Machine-learning estimates, not calculations

crystal  symmetry  system  method  binding energy (> 0 is attractive) for neutral defects [eV]
monoclinic HfO₂  P2₁/c  Kᵢ-F_O associate  ML-predicted HSE06  0.77